Estimated by a model fitted to DFT

estimated r²SCAN+rVV10 predicts that Nb2GaC(0001) (P6_3/mmc) on CeO2(110) (Fm-3m) (remark: this method failed a lab check: work of separation) has a work of interfacial separation of 2.94 J m⁻².
estimated r²SCAN+rVV10 gives Tm(10-10) (P6_3/mmc) on TiW(100) (Fd-3m) [bcc (100)] a work of interfacial separation of 3.02 J m⁻².
estimated r²SCAN+rVV10 predicts that Ti3AlC2(0001) (P6_3/mmc) on 4H SiC(0001)A (remark: this method failed a lab check: work of separation) has a work of interfacial separation of 5.46 J m⁻².
estimated r²SCAN+rVV10 gives PtCoO2(0001) (R-3m) on CsPbCl3(100) (Pm-3m) (remark: this method failed a lab check: work of separation) a work of interfacial separation of 1.81 J m⁻².
estimated r²SCAN+rVV10 gives Pm-3m ScAl3(111) on P-3m1 Ti2O(0001) a work of interfacial separation of 3.86 J m⁻².
estimated r²SCAN+rVV10 predicts that MoP(10-11) (P-6m2) on BaAg2(011) (Imma) has a work of interfacial separation of 1.73 J m⁻².
estimated r²SCAN+rVV10 predicts that Sc3InN(100) (Pm-3m) on LiGa(110) (Fd-3m) has a work of interfacial separation of 1.74 J m⁻².
estimated r²SCAN+rVV10 predicts that TaP(103) (I4_1md) on W(110) (Im-3m) has a work of interfacial separation of 4.34 J m⁻².